Surrogate-model predictions

Within ML-estimated HSE06, the first-neighbour pair formed by one F atom in an interstitial position and the P-on-O substitution in monoclinic ZrO2 [P21/c] (remark: shallow levels aren't counted) is found to have a transition level above valence band (+4/+2) of 2.36 eV.
Interstitial N next to interstitial Na in diamond cubic Si was studied in ML-HSE06, where its binding energy when E_F lies at the conduction band's bottom equals 1.2 eV.
A complex of Li at an interstitial site and Zr on the Ga sublattice at nearest-neighbour separation in β-Ga2O3 was studied in ML-predicted HSE06, where its stabilization energy of the pair in Zr_Ga(+1) + Li_i(+1) → Zr_Ga–Li_i(+2) equals -0.39 eV.
Within ML-predicted HSE06, the Ca_Ga-Cu_Ga complex in zinc-blende GaAs is found to have a binding energy (Fermi level at mid-gap) of -0.29 eV.
Ag at a Zn site paired with substitutional Re on the Zn sublattice in zinc-blende ZnS was studied in ML-estimated HSE06, where its fixed-charge binding energy for Ag_Zn(-1) + Re_Zn(+2) → Ag_Zn–Re_Zn(+1) equals 0.89 eV.
The nearest-neighbour pair of a single Mg atom replacing Sc and C on the O sublattice in C-type Sc2O3 was studied in ML-HSE06, where its binding energy (positive if they attract) (C_O(0) + Mg_Sc(-1) → C_O–Mg_Sc(-1)) equals 0.22 eV.
Within ML-predicted HSE06, the nearest-neighbour pair of a single La atom replacing Zr and Zn occupying one Zr site in ZrSiO4 [I41/amd] is found to have an association energy for La_Zr(-1) + Zn_Zr(0) → La_Zr–Zn_Zr(-1) of 0.61 eV.
Within ML-r2SCAN, vacancy-mediated C diffusion in GaSb [F-43m] (zinc-blende, on Ga's site, paired with a vacancy of Ga, charge 0) is found to have an energy barrier for diffusion (excluding formation) of 2.07 eV.
The complex formed by a Cr interstitial and a vanadium interstitial in zinc blende boron nitride was studied in surrogate hybrid DFT (HSE06), where its pair binding energy for Cr_i^•• + vanadium_i^•• ⇌ (Cr_i-vanadium_i)^•••• (positive = bound) equals -1.48 eV.
Interstitial Sn diffusion in YOF [R-3m] (rhombohedral, charge +4) was studied in ML-predicted HSE06, where its diffusion barrier equals 2.67 eV.
P interstitial carrying total charge 0 in germanium was studied in estimated HSE06, where its migration barrier equals 0.47 eV.
The Ag_Hf-I_O pair in monoclinic HfO2 was studied in ML-HSE06 (remark: shallow levels aren't counted), where its thermodynamic +6/+4 level above the valence band equals 0.53 eV.
Within ML-HSE06, Nb on Al's site next to Sc on Al's site in theta-Al2O3 is found to have a binding energy (positive if they attract) (Fermi level at the valence band's top) of 0.04 eV.
Within ML-r2SCAN, Mo on interstitial sites [+4] in In2O3 [Ia-3] (bixbyite) is found to have a migration barrier of 1.8 eV.
The Al_Sn-Ni_i pair in tetragonal rutile SnO2 was studied in estimated HSE06 (remark: shallow levels aren't counted), where its +2/+1 level, VBM-referenced equals 0.56 eV.
Within ML-predicted HSE06, the nearest-neighbour pair of an interstitial Cl atom and interstitial F in wurtzite ZnO is found to have an association energy for Cl_i(+1) + F_i(0) → Cl_i–F_i(+1) of 0.59 eV.
A complex of C replacing an As atom and an O atom at an interstitial site in zinc-blende BAs was studied in surrogate HSE06, where its binding energy (positive if they attract) (C_As(-1) + O_i(0) → C_As–O_i(-1)) equals 0.71 eV.
Within ML-HSE06, a Mn_i interstitial beside Na at a Sn site in tetragonal SnO is found to have a complex binding energy, Na_Sn(-1) + Mn_i(+2) → Na_Sn–Mn_i(+1) of 0.88 eV.
Interstitial Cl next to interstitial N in zinc-blende CdTe [F-43m] was studied in ML-HSE06, where its binding energy (positive if they attract) (Fermi level at mid-gap) equals 0.56 eV.
The Li_Zn-Be_i pair in zinc-blende ZnSe was studied in ML-estimated HSE06, where its neutral-state association energy equals 2.91 eV.
Within surrogate HSE06, the nearest-neighbour configuration of one Au atom in place of a host Si atom and the Li_i defect in 4H-SiC is found to have a fixed-charge binding energy for Au_Si(-2) + Li_i(+1) → Au_Si–Li_i(-1) of 1.86 eV.
The Al_Zn-Zn_i complex in zinc-blende ZnTe was studied in ML-HSE06, where its binding energy (positive if they attract) (Fermi level at the conduction band's bottom) equals 0.31 eV.
Pd on the N site paired with a N vacancy in rock-salt ZrN was studied in estimated r2SCAN, where its diffusion barrier equals 3.78 eV.
Within ML-predicted HSE06, an extra, interstitial manganese atom beside a hydrogen atom at an interstitial site in C [Fd-3m] is found to have a binding energy (positive if they attract) (H_i(0) + Mn_i(+1) → H_i–Mn_i(+1)) of 2.88 eV.